Approximate values: calculated results with some random noise added.

As for MoSTe on HfSeS (remark: unreliable, as it has next to no gap; this method failed a lab check: barrier for holes), the valence band discontinuity ΔEv (positive if higher in HfSeS) with approximate r2SCAN+rVV10 with HSE06 band edges comes out at about -1.26 eV.
At the approximate r2SCAN+rVV10 with HSE06 band edges level, the valence band discontinuity ΔEv (positive if higher in CdPSe₃) for the SnS₂/CdPSe₃ vdW heterojunction (remark: this method failed a lab check: barrier for holes) is about 0.91 eV.
Approximate r2SCAN+rVV10 with HSE06 band edges | SbI3 on BiOBr (remark: this method failed a lab check: barrier for holes) | valence band discontinuity ΔEv (positive if higher in BiOBr) | about -1.3 eV
Here the valence band discontinuity ΔEv (positive if higher in In₂Se₃-down) for the MoSe₂/In2Se3-down vdW heterojunction (remark: this method failed a lab check: barrier for holes) is given by approximate r2SCAN+rVV10 with HSE06 band edges as 0.20 eV.
The entry for the GaSe/MgAl₂S₄ vdW heterojunction (remark: this method failed a lab check: barrier for holes) records the approximate r2SCAN+rVV10 with HSE06 band edges valence band discontinuity ΔEv (positive if higher in MgAl₂S₄) as about 0.5 eV.
Going by approximate r2SCAN+rVV10 with HSE06 band edges, the valence band discontinuity ΔEv (positive if higher in MoTe₂) for the BiTeCl/MoTe₂ vdW heterojunction (remark: unreliable, as it has next to no gap; this method failed a lab check: barrier for holes) should be about 1.62 eV.
Approximate r2SCAN+rVV10 with HSE06 band edges puts the valence band discontinuity ΔEv (positive if higher in InSe) for the Sb₂Te₃/InSe vdW heterojunction (remark: this method failed a lab check: barrier for holes) at about -1.03 eV.
Density functional theory with approximate r2SCAN+rVV10 with HSE06 band edges puts the valence band discontinuity ΔEv (positive if higher in MoTe₂) for MoSTe on MoTe2 (remark: this method failed a lab check: barrier for holes) at -0.24 eV.
When the HfSSe/WTeSe vdW heterojunction (remark: this method failed a lab check: barrier for holes) is treated with approximate r2SCAN+rVV10 with HSE06 band edges, the valence band discontinuity ΔEv (positive if higher in WTeSe) is about 1.18 eV.
According to approximate r2SCAN+rVV10 with HSE06 band edges, the valence band discontinuity ΔEv (positive if higher in SnS₂) for the WSeS/SnS₂ vdW heterojunction (remark: this method failed a lab check: barrier for holes) equals -1.47 eV.
Within approximate r2SCAN+rVV10 with HSE06 band edges, the valence band discontinuity ΔEv (positive if higher in MoSe₂) for the YOI/MoSe₂ vdW heterojunction (remark: this method failed a lab check: barrier for holes) comes to about 1.26 eV.
